Read every value below as a machine-learned estimate of what the stated method would give, not as a calculation or measurement. Some random noise has been added.

In the case of a defect pair in zinc-blende GaSb with the N-on-Sb substitution next to substitutional Si on the Ga site (remark: all defects neutral), the defect-defect binding energy from ML-estimated HSE06 is 0.4 eV.
For the 1NN complex of Ag at an interstitial site with a single Cl interstitial in rutile SnO2, the pairing energy (isolated neutral defects minus neutral pair, positive if bound) expected from ML-estimated HSE06 is about 1.74 eV.
In ML-estimated HSE06, the association energy (energy released on pairing, with all species neutral) associated with Mn occupying one Ga site in the first coordination shell of a single Re atom replacing Ga in Ga2O3 is about 0.4 eV.
ML-estimated HSE06 | Au on the Ti sublattice and P occupying one O site side by side in TiO2 (I41/amd) | pair stabilization energy (energy saved by combining two neutral defects into a neutral complex) | about 2.8 eV
The ML-estimated HSE06 pair binding energy (neutral charge states, negative if unbound) for a defect pair in Cu2O with interstitial vanadium next to Co on the Cu sublattice is 1.27 eV.
We report the ML-estimated HSE06 pair binding energy for Mn occupying one Si site paired with the Si vacancy at nearest-neighbour distance in hafnon, HfSiO4 (remark: all defects neutral) as 0.9 eV.
Next is a complex of the Al interstitial and the C_Cu substitutional defect at nearest-neighbour separation in Cu2O (Pn-3m), where ML-estimated HSE06 puts the neutral-pair binding energy at about 1.0 eV.
Based on ML-estimated HSE06, the pairwise binding energy for one S atom in place of a host O atom in the first coordination shell of one N atom in an interstitial position in HfSiO4 (I41/amd) (remark: all defects neutral) is estimated at about 0.73 eV.
In the ML-estimated HSE06 description of Zr occupying one Ga site and one Hf atom in place of a host Ga atom in adjacent positions in the zinc-blende GaP lattice, the neutral-state binding energy is 0.5 eV.
Here the pairing energy (isolated neutral defects minus neutral pair, positive if bound) for the Ag interstitial immediately neighbouring one N atom in place of a host O atom in monoclinic ZrO2 is given by ML-estimated HSE06 as 3.5 eV.
Evaluating the neutral-state binding energy for one Ca atom in place of a host Al atom and interstitial Pd on neighbouring sites in α-Al2O3 with ML-estimated HSE06 gives 5.8 eV.
At the ML-estimated HSE06 level, the neutral-pair binding energy for a defect pair in anatase TiO2 with the Nb interstitial next to the Te_O substitutional defect is about 0.83 eV.
Density functional theory with ML-estimated HSE06 puts the association energy (energy released on pairing, with all species neutral) for substitutional Ag on the Si site and an interstitial Nb atom on neighbouring sites in Si2N2O (Cmc21) at 9.12 eV.
In the case of the nearest-neighbour configuration of a single Sr atom replacing Al and the Li_i defect in α-Al2O3, the defect binding energy (pair and separate parts all uncharged, positive means bound) from ML-estimated HSE06 is 6.42 eV.
As for substitutional Pd on the Hf site in the first coordination shell of Bi at a site normally held by O in polar orthorhombic HfO2, the association energy (energy released on pairing, with all species neutral) with ML-estimated HSE06 comes out at 5.5 eV.
